crystal  symmetry  functional  remark  result
Fe$_{2}$Mo$_{2}$O$_{9}$  No. 167  ML-r2SCAN+U  -  shear modulus 28.2 GPa
junction between InP and AlAs$_{0.4375}$P$_{0.1875}$Sb$_{0.375}$ on GaP$_{0.125}$Sb$_{0.875}$(110)  -  ML-HSE06 + spin-orbit coupling  this method failed a lab check  ΔE$_{v}$ (InP relative to AlAs$_{0.4375}$P$_{0.1875}$Sb$_{0.375}$) -0.34 eV